Estimates for ideal, clean interfaces

formula	method	remark	interfacial work of separation [J m-2]
cubic NbIr3(111) grown on cubic Fe(110)	surrogate r2SCAN+rVV10	-	5.29
AgMg(110) bonded to HfSiO4(101)	surrogate r2SCAN+rVV10	this method failed a lab check: a work of adhesion's change between two substrates	1.42
hexagonal Ti3SiC2(0001) grown on orthorhombic CaPtO3(110)	surrogate r2SCAN+rVV10	this method failed a lab check: work of separation	7.3
tetragonal Ba2ZrS4(001) grown on tetragonal AuI(001)	surrogate r2SCAN+rVV10	-	0.28
hexagonal Dy(0001) grown on cubic Ti2C(110)	surrogate r2SCAN+rVV10	-	3.46
Fm-3m Fe3Si(100) on Cmce KO(111)	surrogate r2SCAN+rVV10	this method failed a lab check: work of separation	0.42
cubic CoGa(110) grown on cubic ZnAl2O4(110)	surrogate r2SCAN+rVV10	this method failed a lab check: work of separation	1.1
monoclinic ZrTe3(001) grown on cubic Rh(110)	surrogate r2SCAN+rVV10	-	2.28
hexagonal Co(10-10) grown on rhombohedral RbTmO2(10-14)	surrogate r2SCAN+rVV10	this method failed a lab check: work of separation	1.07
Pm-3m TaIr3(110) on Fd-3m Si(110)	surrogate r2SCAN+rVV10	this method failed a lab check: work of separation	5.06
cubic YAg(111) grown on cubic Pd(111)	surrogate r2SCAN+rVV10	-	3.87
hexagonal Ti(0001) grown on cubic CdF2(111)	surrogate r2SCAN+rVV10	this method failed a lab check: work of separation	3.02
hexagonal Nb2GaC(10-10) grown on cubic CoSi2(111)	surrogate r2SCAN+rVV10	-	2.4
rhombohedral RbPrSe2(10-11) grown on cubic AgBr(100)	surrogate r2SCAN+rVV10	-	0.49
tetragonal Zr2Si(001) grown on hexagonal Hf(0001)	surrogate r2SCAN+rVV10	-	3.63
Im-3m K(110) on Pna21 CdP2(100)	surrogate r2SCAN+rVV10	this method failed a lab check: work of separation	0.66
Pnma NiSi(001) on F-43m LiZnN(110)	surrogate r2SCAN+rVV10	this method failed a lab check: work of separation	3.34
tetragonal CuAu(110) grown on tetragonal TiAl3(101)	surrogate r2SCAN+rVV10	-	3.25
orthorhombic BaCu2S2(001) grown on tetragonal LaCuOSe(101)	surrogate r2SCAN+rVV10	-	1.43
hexagonal Zr(0001) grown on cubic Cu(110)	surrogate r2SCAN+rVV10	-	3.57
Pm-3n Mo3Ga(110) on P3121 GeO2(10-11)	surrogate r2SCAN+rVV10	this method failed a lab check: work of separation	3.15
cubic BN(100) grown on tetragonal BaO2(001)	surrogate r2SCAN+rVV10	-	2.57
cubic MgAg(110) grown on tetragonal Sn(101)	surrogate r2SCAN+rVV10	-	1.44
tetragonal In(001) grown on tetragonal Ta4N5(100)	surrogate r2SCAN+rVV10	-	1.62